Estimated by a model fitted to DFT

Compound  Method  Remark  Work of separation [J/m²]
hexagonal InN(10-10)/rhombohedral MnTiO3(01-12) junction  surrogate r2SCAN+rVV10  -  1.4
Rh(111) on CaF2(111) (fluorite structure)  surrogate r2SCAN+rVV10  this method failed a lab check: a work of adhesion's change between two substrates  0.6
Cmcm La3TaO7(110) on P63mc ZnS(0001)A  surrogate r2SCAN+rVV10  -  1.5
orthorhombic Ag3Sn(001)/hexagonal NiAs(10-10) junction  surrogate r2SCAN+rVV10  -  1.6
MAX-phase Zr2InN(0001)/hexagonal AlB2(0001) junction  surrogate r2SCAN+rVV10  -  5
A15 Nb3Au(100)/hexagonal LiO(0001) junction  surrogate r2SCAN+rVV10  this method failed a lab check: work of separation  7.1
tetragonal Ba4As2O(110)/α-SrBr2(110) junction  surrogate r2SCAN+rVV10  -  0.6
monoclinic SrGa4O7(100)/rhombohedral Ga2O3(01-12) junction  surrogate r2SCAN+rVV10  -  1.9
α-Ti3SiC2(0001)/monoclinic NbAs2(001) junction  surrogate r2SCAN+rVV10  -  4
cubic TaN(100)/tetragonal Mo5Si3(101) junction  surrogate r2SCAN+rVV10  -  3.2
I4/mcm Nb5Si3(100) on Fd-3m LuIr2(100)  surrogate r2SCAN+rVV10  -  4.7
Bi(0001) on C(001) (diamond structure)  surrogate r2SCAN+rVV10  this method failed its lab check  0.7
hexagonal Cr2AlC(10-10)/tetragonal BaHfN2(001) junction  surrogate r2SCAN+rVV10  this method failed a lab check: work of separation  1.1
monoclinic MoO2(010)/fcc Pt(100) junction  surrogate r2SCAN+rVV10  -  1.8
orthorhombic ZrPtGe(101)/orthorhombic Cu3Ge(001) junction  surrogate r2SCAN+rVV10  -  2.5
Fm-3m Al(100) on Fd-3m LaPt2(110)  surrogate r2SCAN+rVV10  -  3
cubic YB6(111)/cubic ScAl3(100) junction  surrogate r2SCAN+rVV10  -  2.1
cubic CoSi2(111)/triclinic Bi4O7(010) junction  surrogate r2SCAN+rVV10  this method failed a lab check: work of separation  1.9
bcc W(100)/hexagonal Nb2GaC(0001) junction  surrogate r2SCAN+rVV10  -  5.3
P-6m2 WN(10-12) on Fm-3m HoAs(100)  surrogate r2SCAN+rVV10  -  2.7
P63/mmc Ti3SiC2(10-12) on Fm-3m NbN(100)  surrogate r2SCAN+rVV10  -  2.8
I4/mcm Fe2B(001) on I4/mmm In(110)  surrogate r2SCAN+rVV10  -  2.5
orthorhombic Sr2PdO3(001)/triclinic Bi4O7(010) junction  surrogate r2SCAN+rVV10  -  0.6
tetragonal Ni2B(211)/orthorhombic Cu3Ge(001) junction  surrogate r2SCAN+rVV10  -  3.1
cubic BaMoO3(100)/cubic HfN(100) junction  surrogate r2SCAN+rVV10  -  2.4
cubic PrB6(111)/monoclinic ZrTe3(001) junction  surrogate r2SCAN+rVV10  -  0.5
cubic Ge(100)/hexagonal SrP(10-10) junction  surrogate r2SCAN+rVV10  -  1.6
cubic SrO(100)/tetragonal GeO2(100) junction  surrogate r2SCAN+rVV10  -  0.6
cubic AlAs(110)/tetragonal InGaAs2(100) [zincblende (110)] junction  surrogate r2SCAN+rVV10  -  1.7
hexagonal AlN(10-10)/trigonal BaSb2O6(10-11) junction  surrogate r2SCAN+rVV10  -  2.3
hexagonal LaCu2(10-11)/fcc Ni(110) junction  surrogate r2SCAN+rVV10  -  3.5
Cu(001) on Al2O3(01−12) (corundum structure)  surrogate r2SCAN+rVV10  this method failed a lab check: a work of adhesion's change between two substrates  1.1